Output of a DFT surrogate.

Formula & Symmetry & Functional & Effective mass of electrons [m_e] \\
\hline
Y₃BO₃N₂ & P6₃ & ML-r²SCAN & 0.88 \\
Cs₃RbBi₂O₅ & Cm & ML-r2SCAN+rVV10 & 1.58 \\
ZrTiIr₂As₂ & Pm & ML-r²SCAN & 0.177 \\
AsO(PO₄) & P2₁2₁2₁ & ML-r²SCAN & 0.54 \\
Gd2UHfO8 & Pmm2 & ML-r²SCAN & 8.3 \\
Cu3TaTe4 & P-42m & ML-r²SCAN & 0.96 \\
LaInS₃ & Pnma & ML-r²SCAN & 0.64 \\
K₂NaTa₂SbO₉ & Ibca & ML-r²SCAN & 0.60 \\
NaAl(SbO₄)F & C2/c & ML-r²SCAN & 0.46 \\
C₅H₇N₂O₃PNi & P2₁/c & ML-r2SCAN+rVV10 & 9.3 \\
CaZnO₂ & C2/m & ML-HSE06 with spin-orbit coupling where it matters, over all directions & 0.38 \\
RbAgF₅ & Immm & ML-r²SCAN & 0.48 \\
NaLiYInSn2Te6 & P63mc & ML-r²SCAN & 0.38 \\
PaIO₆ & R3̄ & ML-r²SCAN & 1.31 \\
NaZn₂ReN₄ & Pmn2₁ & ML-r²SCAN & 1.52 \\
PaOCl2 & Pbam & ML-r²SCAN & 11.8 \\